crystal	symmetry	case	functional	remark	result
HgPb$_{2}$Sc$_{4}$	#122	-	ML-r2SCAN	-	estimated VBM–CBM gap 0.00 eV
In0.5Ga0.5Sb/ZnSe on InAs(001)	-	-	ML-HSE06 with spin–orbit coupling	this method failed a lab check	E$_{c}$(ZnSe) - E$_{c}$(In$_{0.5}$Ga$_{0.5}$Sb) -0.19 eV
P-6m2 WN(0001) on Fm-3m Ar(111)	-	-	ML-r2SCAN+rVV10	this method failed a lab check	interfacial work of separation 0.15 J m-2
Be$_{4}$CuCr	#216	-	ML-r2SCAN	-	incompressibility 137 GPa
Mo2Rh5SiB2	P4/mbm	neutral B vacancy, B-rich	ML-r2SCAN	-	energy of formation 0.86 eV
CoSi(111) [P2$_{1}$3] contact on UAs$_{2}$(111) [Fm$\bar{3}$m]	-	-	ML-r2SCAN+rVV10 with HSE06 band edges	this method failed a lab check	n-SBH 0.25 eV
TcNb$_{2}$	#60	V$_{Tc}$ migration, path: the easiest	ML-r2SCAN on a learned potential's paths	-	activation energy for migration 2.21 eV
Na2B4O7	P-1	at 300 K	ML-r2SCAN	-	κ$_{lat}$ without phonon-isotope scattering 2.02 W m⁻¹ K⁻¹
HgLaRbTe$_{3}$	#63	-	ML-HSE06	-	estimated VBM–CBM gap 1.69 eV
Co6Ni6H5	P-3m1	-	ML-r2SCAN	-	estimated VBM–CBM gap 0.00 eV
La6CrSiS12O2	P-3m1	-	ML-HSE06	-	electronic part of the relative permittivity (ε$_{el}$) 6.37
Li5Fe6Si3P13O49	R-3c	at 300 K	ML-r2SCAN+U	-	κ$_{lat}$ without phonon-isotope scattering 1.93 W m⁻¹ K⁻¹
RbAs4O6At	P6/mmm	-	ML-r2SCAN+rVV10	-	conduction-band effective mass 0.44 m_0
BaCl$_{2}$(001) [Pnma]/Si$_{2}$N$_{2}$O(110) [Cmc2$_{1}$] heterojunction	-	-	ML-r2SCAN+rVV10 with HSE06 band edges	-	E$_{v}$(BaCl$_{2}$) - E$_{v}$(Si$_{2}$N$_{2}$O) -0.97 eV
In$_{0.5}$Al$_{0.25}$Ga$_{0.25}$As/AlSb$_{0.75}$As$_{0.25}$ interface grown on GaAs(001)	-	-	ML-HSE06 with spin–orbit coupling	this method failed a lab check	E$_{v}$(In$_{0.5}$Al$_{0.25}$Ga$_{0.25}$As) - E$_{v}$(AlAs$_{0.25}$Sb$_{0.75}$) -0.50 eV
GeAsSe(001) [Pnna]/YOF(0001) [R$\bar{3}$m] heterojunction	-	-	ML-r2SCAN+rVV10 with HSE06 band edges	-	E$_{v}$(GeAsSe) - E$_{v}$(YOF) 1.27 eV
monolayer PtTe$_{2}$ supported on HfTe$_{2}$	-	-	ML-r2SCAN+rVV10 with HSE06 band edges	this method failed a lab check	n-SBH 0.85 eV
BeO (beryllium oxide)	#186	H interstitial	ML-r2SCAN with HSE06 band edges	further charges may be stable	transition level ε(+/0) measured from the VBM 5.37 eV
Ti8Ta4Sn5C8	P-6m2	-	ML-r2SCAN	-	estimated VBM–CBM gap 0.00 eV
P-6m2 MoP(10-10) on Pnma LaYO3(110)	-	-	ML-r2SCAN+rVV10	this method failed a lab check	interfacial work of separation 1.41 J m-2
Pt$_{7}$Zn(001) slab	#123	-	ML-r2SCAN	-	vacuum work function 4.95 eV
Ag$_{3}$SO$_{4}$	#164	-	ML-r2SCAN	-	formation enthalpy -0.81 eV per atom
ZrK$_{2}$Rb$_{2}$Po$_{4}$(120) slab	#81	-	ML-r2SCAN	-	surface energy 0.16 J m-2
La(111) coating on rock salt-type VC(001)	-	-	ML-r2SCAN+rVV10	this method failed a lab check	interfacial work of separation 2.59 J m-2
In$_{0.5625}$Al$_{0.125}$Ga$_{0.3125}$As/AlSb$_{0.0625}$As$_{0.9375}$ interface grown on GaAs$_{0.5}$Sb$_{0.5}$(001)	-	-	ML-HSE06 with spin–orbit coupling	this method failed a lab check	E$_{c}$(AlAs$_{0.9375}$Sb$_{0.0625}$) - E$_{c}$(In$_{0.5625}$Al$_{0.125}$Ga$_{0.3125}$As) 0.54 eV
PtTa$_{2}$Ti(100) slab	#131	-	ML-r2SCAN	-	vacuum work function 4.18 eV
NbCrCaSrO$_{6}$	#7	-	ML-PBEsol	-	formation enthalpy -2.84 eV per atom
cotunnite-type calcium fluoride	-	substitutional Na impurity at the Ca site	ML-DD-RSH-CAM	further charges may be stable	transition level ε(0/−) measured from the VBM 3.20 eV
RuInPb$_{2}$O$_{6}$(111) slab	#14	-	ML-r2SCAN	-	E$_{vac}$ − E$_{VBM}$ 5.08 eV
Sr(OH)Cl (strontium hydroxychloride)	#62	-	ML-r2SCAN and r2SCAN+rVV10	-	ε$_{s}$ 7.1
Sc$_{2}$BeSiO$_{6}$	#141	-	ML-r2SCAN	-	estimated VBM–CBM gap 4.17 eV
C2H2CuN3	P-1	-	ML-r2SCAN+rVV10	-	conduction-band effective mass 1.87 m_0